Estimates, from a fitted model

# ML-estimated electrical resistivity [μΩ cm]; ML-estimated modulus of compression [GPa]
LiGa3Pt is 26.5 98
Sr0.17Ca0.83RuO3 is 234 186
Ce3InC0.934Li0.0013N0.0238 is 162 58
SiPb is 59 54
CuMg is 3.85 69
Ba2Pd2Al is 81 46.3
LuOs3P2 is 139 242
GdSi4Co is 63 121
NaNi2P2 is 32.9 98
TbCrAg3Sb4 is 109 67
CeB2 is 47.0 143
FeMo3 is 74 252
MgLi2Mn2Pt2 is 35.7 95
CeAl0.7Si1.3 is 84 81
PrIr4B is 74 240
Ga3SbN2 is 57 116
Mn2Al0.96Ni0.04B2 is 572 128
VSb is 132 84
YNi6 is 22.3 154
SrB2Co2 is 48.7 90
tetragonal NaAl0.99Zn0.01Ge [#129] is 814 38.2
Ba2Ho2CdCo4Ge6 is 83 79
Mn2SP2 is 177 93
LaB12 is 12.0 214
tetragonal CaCu1.86As0.2P1.8 [#139] is 39.9 83
Cr10Ni29Pr3Si4 is 123 166
NbCdGe is 79 120
CeFe2B2C is 81 170
CoAgAs is 108 117
LaTa2Sn2Pt2W14 is 110 251
Nd4Sb7 is 131 60
MnGaPd2 is 24.2 138